These calculated values have been blurred a little, so none is exact.

Using approximate r2SCAN+rVV10 with HSE06 band edges, we find that the valence band offset E<sub>v</sub>(SiH) − E<sub>v</sub>(ZrSSe) for a ZrSSe/SiH van der Waals heterostructure (remark: unreliable, as it has next to no gap; this method failed a lab check: barrier for holes) is about 1.05 eV.
As for a Mo<sub>x</sub>W<sub>1−x</sub>Se<sub>2</sub> (x = 0.75)/molybdenum diselenide van der Waals heterostructure (remark: this method failed a lab check: barrier for holes), the valence band offset E<sub>v</sub>(MoSe<sub>2</sub>) − E<sub>v</sub>(Mo<sub>0.75</sub>W<sub>0.25</sub>Se<sub>2</sub>) with approximate r2SCAN+rVV10 with HSE06 band edges comes out at -0.16 eV.
Q: What is the approximate r2SCAN+rVV10 with HSE06 band edges valence band offset E<sub>v</sub>(WSe<sub>2</sub>) − E<sub>v</sub>(Bi<sub>2</sub>Te<sub>2</sub>S) for a Bi<sub>2</sub>Te<sub>2</sub>S/tungsten diselenide van der Waals heterostructure (remark: this method failed a lab check: barrier for holes)? A: about 0.39 eV.
If approximate r2SCAN+rVV10 with HSE06 band edges is used for a tin monosulfide/WTeS van der Waals heterostructure (remark: this method failed a lab check: barrier for holes), the resulting valence band offset E<sub>v</sub>(WTeS) − E<sub>v</sub>(SnS) is about -1.03 eV.
With approximate r2SCAN+rVV10 with HSE06 band edges, the valence band offset E<sub>v</sub>(SbI<sub>3</sub>) − E<sub>v</sub>(GaS) for a gallium(II) sulfide/antimony triiodide van der Waals heterostructure (remark: this method failed a lab check: barrier for holes) is 0.3 eV.
The valence band offset E<sub>v</sub>(GaGeTe) − E<sub>v</sub>(HfNBr) that approximate r2SCAN+rVV10 with HSE06 band edges assigns to a hafnium nitride bromide/gallium germanium telluride van der Waals heterostructure (remark: this method failed a lab check: barrier for holes) is about 2.38 eV.
Our approximate r2SCAN+rVV10 with HSE06 band edges estimate of the valence band offset E<sub>v</sub>(MoSe<sub>2</sub>) − E<sub>v</sub>(ZrNBr) for a zirconium nitride bromide/molybdenum diselenide van der Waals heterostructure (remark: this method failed a lab check: barrier for holes) is about 1.3 eV.
For a lead(II) oxide/hafnium nitride bromide van der Waals heterostructure (remark: this method failed a lab check: barrier for holes), the valence band offset E<sub>v</sub>(HfNBr) − E<sub>v</sub>(PbO) expected from approximate r2SCAN+rVV10 with HSE06 band edges is about -1.87 eV.
Property: valence band offset E<sub>v</sub>(GeSe) − E<sub>v</sub>(ZrSeS); system: a ZrSeS/germanium selenide van der Waals heterostructure (remark: unreliable, as it has next to no gap; this method failed a lab check: barrier for holes); approximate r2SCAN+rVV10 with HSE06 band edges value: about 0.9 eV.
With the approximate r2SCAN+rVV10 with HSE06 band edges functional, the valence band offset E<sub>v</sub>(MoSSe) − E<sub>v</sub>(PbFI) for PbFI on MoSSe (remark: this method failed a lab check: barrier for holes) works out to about 1.60 eV.
Approximate r2SCAN+rVV10 with HSE06 band edges puts the valence band offset E<sub>v</sub>(GaSe) − E<sub>v</sub>(arsenene) for an arsenene/gallium selenide van der Waals heterostructure (remark: this method failed a lab check: barrier for holes) at about -0.52 eV.
Q: What is the approximate r2SCAN+rVV10 with HSE06 band edges valence band offset E<sub>v</sub>(PdS<sub>2</sub>) − E<sub>v</sub>(LaOBr) for a lanthanum oxybromide/palladium disulfide van der Waals heterostructure (remark: this method failed a lab check: barrier for holes)? A: about 2.0 eV.
Property: valence band offset E<sub>v</sub>(MoTe<sub>2</sub>) − E<sub>v</sub>(MoTeSe); system: a MoTeSe/molybdenum ditelluride van der Waals heterostructure (remark: this method failed a lab check: barrier for holes); approximate r2SCAN+rVV10 with HSE06 band edges value: 0.96 eV.
When MgAl2S4 on Sb2Te3 (remark: this method failed a lab check: barrier for holes) is treated with approximate r2SCAN+rVV10 with HSE06 band edges, the valence band offset E<sub>v</sub>(Sb<sub>2</sub>Te<sub>3</sub>) − E<sub>v</sub>(MgAl<sub>2</sub>S<sub>4</sub>) is 1.9 eV.
The predicted valence band offset E<sub>v</sub>(HfS<sub>2</sub>) − E<sub>v</sub>(ZrSe<sub>2</sub>) for a zirconium diselenide/hafnium disulfide van der Waals heterostructure (remark: this method failed a lab check: barrier for holes), using approximate r2SCAN+rVV10 with HSE06 band edges, is -0.9 eV.
Next is a WTeS/WTeSe van der Waals heterostructure (remark: this method failed a lab check: barrier for holes), where approximate r2SCAN+rVV10 with HSE06 band edges puts the valence band offset E<sub>v</sub>(WTeSe) − E<sub>v</sub>(WTeS) at 0.5 eV.
The table lists the approximate r2SCAN+rVV10 with HSE06 band edges valence band offset E<sub>v</sub>(MoSi<sub>2</sub>N<sub>4</sub>) − E<sub>v</sub>(SnSe<sub>2</sub>) for a tin diselenide/MoSi<sub>2</sub>N<sub>4</sub> van der Waals heterostructure (remark: this method failed a lab check: barrier for holes) as about -0.02 eV.
